Estimates for ideal, clean interfaces

Q: What does estimated r²SCAN+rVV10 give for the Cu(111)/C(001) (diamond type) interface (remark: this method failed its lab check)?
A: The separation work is 2.69 J m⁻².

Q: What does estimated r²SCAN+rVV10 give for cubic Ir(111) grown on hexagonal CdSe(11-20) (remark: this method failed a lab check: work of separation)?
A: The ideal work of separation (W_sep) is 1.55 J m⁻².

Task: estimate the estimated r²SCAN+rVV10 result for the Fe(110)/SiC(11−20) (4H type) interface (remark: this method failed its lab check).
Answer: separation work 3.71 J m⁻²

Q: What does estimated r²SCAN+rVV10 give for hexagonal Hf(0001) grown on tetragonal La2Pd2O5(110) (remark: this method failed a lab check: work of separation)?
A: The ideal work of separation (W_sep) is 3.98 J m⁻².